ML estimates (not calculations).

ML-r²SCAN+rVV10 gives orthorhombic RbAsS3 in Cmce a formation energy per atom of -0.61 eV atom⁻¹.
ML-HSE06 predicts that a-Ga0.12Si0.21Te0.18Se0.49 (remark: a learned potential made the glass) has a predicted energy gap excluding band tails of 2.19 eV.
ML-r2SCAN predicts that LaScSn in P4/nmm has a formation energy per atom of -0.76 eV atom⁻¹.
an ML model of the study of a defect (r²SCAN+rVV10, against HSE06's band edges) gives a Mo(V) center in orthorhombic V2O5 (vanadium pentoxide) in Pnma (remark: further charges may be stable) an E_f(defect) at E_F = (E_V + E_C)/2 for the most favorable chemical potentials of -0.82 eV.
ML-r2SCAN predicts that the (104) face of tetragonal ordered Hg0.625Zn0.375S in I-4m2 has an ionization energy of 5.95 eV.
ML-HSE06 gives Li4Zn2CrCo2F16 in P1 a predicted bandgap of 3.83 eV.
an ML model of a learned potential predicts that amorphous As37Te63 has a mass density (ρ) of 5.49 g/cm³.
an ML model of a dielectric-dependent hybrid+SOC predicts that Ba0.5Sr0.5TiO3/NaTaO3, strained to KTaO3 (001) (remark: this method failed a lab check) has an E_v(Ba0.5Sr0.5TiO3) - E_v(NaTaO3) of 0.42 eV.